Machine-learning estimates, not calculations

film of AgScSe₂ (0001) (P3̄m1) on ZnO (0001)A (P6₃mc); estimated r2SCAN+rVV10; work of separation 1.3 J/m^2
film of Os (101̄0) (P6₃/mmc) on YSi₂ (001) (I4₁/amd); estimated r2SCAN+rVV10; work of separation 4.7 J/m^2
Cmcm Pd3S(111) on Fm-3m Rh(111); estimated r2SCAN+rVV10; work of separation 3.3 J/m^2
film of ScAl₃ (100) (Pm3̄m) on TbN (100) (Fm3̄m); estimated r2SCAN+rVV10 (remark: this method failed a lab check: work of separation); work of separation 1.6 J/m^2